Machine-learned estimates follow: all values approximate what the named method would give, and none is a calculation or measurement. Some random noise has been added.

At the estimated HSE06 level, the defect-pair binding energy for SiGe containing one Au atom in an interstitial position and substitutional Be on the Ge site as nearest neighbours (remark: all defects neutral) is 1.2 eV.
We consider an interstitial Al atom paired with Ag occupying one Si site at nearest-neighbour distance in SiGe, for which the estimated HSE06 pair binding strength (energy by which the neutral pair lies below its separate neutral constituents) is 3.1 eV.
The value we adopt for the estimated HSE06 pair dissociation energy (energy needed to split the neutral pair into isolated neutral defects) of B occupying one Si site directly beside a single Ga atom replacing Ge in SiGe (F-43m) is about 0.2 eV.
Turning to Ge containing the Li_i defect attached to the SV complex (remark: all defects neutral), the estimated HSE06 interstitial-to-cluster binding energy amounts to about 1.98 eV.
With the estimated HSE06 functional, the neutral-interstitial binding energy for silicon containing an extra Ti atom between lattice sites attached to the vacancy-centred Bi4V cluster works out to 0.5 eV.
Turning to an interstitial Ru atom held at a vacant site bordered by four Mg in substitutional positions in Si (Fd-3m) (remark: all defects neutral), the estimated HSE06 binding energy of the added interstitial amounts to about 2.7 eV.
